# Estimates from a network trained on simulations for known or invented materials

orthorhombic Ca₅Ag₇Ge₄F (Pmmn), neutral F vacancy, fluorine chemical potential at its upper limit by ML-DFT (r2SCAN) -> ΔEf 5.6 eV
tetragonal CaAlBO₄ (I-4) by ML-DFT (r2SCAN) -> conduction-band effective mass 0.5 m₀
monoclinic Ag₄Hf₂TiS₆ (P2₁/m) by ML-DFT (r2SCAN) -> bulk modulus B0 69 GPa
orthorhombic MnFeGeO₄ (Pnma) by ML-r2SCAN+U (remark: without LO-TO splitting) -> ω_max(Γ) 784 cm^-1
two-layer WCuP₂S₆ slab by ML-r2SCAN+rVV10 (remark: this method failed a lab check) -> reversible work of separation per unit interface area 0.27 J/m^2
monoclinic Ni₆In₄B₂Si₃O₂₁ (P2) by ML-r2SCAN+U -> formation enthalpy -2.1 eV/atom
monoclinic Mg₂CO₄ (C2/m) by ML-DFT (r2SCAN) -> average lattice thermal conductivity κL at 300 K without isotope scattering (Boltzmann transport equation, r2SCAN) 10 W/(m K)
Ba4Te3 (R-3m), (0001) surface by ML-RPBE -> RPBE adsorption energy of S -2.5 eV
monoclinic Ca₈B₄C₅N₅ (C2/m) by ML-DFT (r2SCAN) -> bulk modulus B0 84 GPa
In₀.₄₂Sn₀.₂₅Ge₀.₁₉W₀.₁₄Ox glass by ML-r2SCAN+rVV10 (remark: a learned potential made the glass) -> E_form -1.8 eV/atom
Ga₀.₅₂Mg₀.₄₆Zn₀.₀₂ glass by ML-r2SCAN+rVV10 (remark: a learned potential made the glass) -> density 4.0 g/cm³
Ca3Zr3Ti2S6O2 (P21) by ML-DFT (r2SCAN) -> estimated energy band gap 0.0 eV
1L-TiS₃ supported on iridium ditelluride by ML-r2SCAN+rVV10 with HSE06 band edges (remark: this method failed a lab check) -> Schottky barrier Φn 0.5 eV
cadmium telluride–Mg₀.₆₂₅Hg₀.₃₇₅Te heterointerface, (110) orientation, at the in-plane lattice constant of CdTe by ML-HSE06 with spin–orbit coupling (remark: this method failed a lab check) -> ΔEv (CdTe relative to Hg₀.₃₇₅Mg₀.₆₂₅Te) 0.2 eV
monoclinic LiCaAl₄In₄ (001) surface (Pm) by ML-DFT (r2SCAN) -> electron work function 3.8 eV
film of cobalt aluminide (110) on calcium fluoride (110) by ML-r2SCAN+rVV10 (remark: this method failed a lab check) -> interfacial cleavage energy 0.5 J/m^2